Properties predicted by machine learning

## Zn2BaF6 [P-31m, #162]
ML-r2SCAN results
total infrared intensity: 1915 km/mol